Task: estimate the ML-r²SCAN result for Mn2AgAu9 (space group P4/mmm, #123).
Answer: heat of formation -0.14 eV per atom

Task: estimate the ML-r2SCAN with HSE06 band edges result for TaPt3 on 3C-SiC(001) (remark: this method failed a lab check).
Answer: electron injection barrier 0.76 eV

Task: estimate the ML-r2SCAN+rVV10 result for La(111) (Fm-3m)/GaN(0001)B (P63mc), lattice match 3 (remark: this method failed a lab check).
Answer: work of separation per unit area 3.56 J m⁻²

Task: estimate the ML-r²SCAN result for CuTc on amorphous HfO2 (remark: a learned potential made the glass).
Answer: work of adhesion W_ad for rigid separation 1.59 J m⁻²